Nb(110)/tungsten carbide-structured MoC(10−11) interface by ML-r²SCAN+rVV10 (remark: this method failed a lab check) → work of separation 4.5 J/m²
Hf(0001)/Ta-terminated CuAl2-structured Ta2B(001) interface by ML-r²SCAN+rVV10 (remark: this method failed a lab check) → work of separation 4.3 J/m²
Pd(001) on Ti2N(110) (anti-rutile structure) by ML-r²SCAN+rVV10 (remark: this method failed a lab check) → work of separation 4.5 J/m²
Al(001)/fluorite-structured NiSi2(111) interface by ML-r²SCAN+rVV10 (remark: this method failed a lab check) → work of separation 2.0 J/m²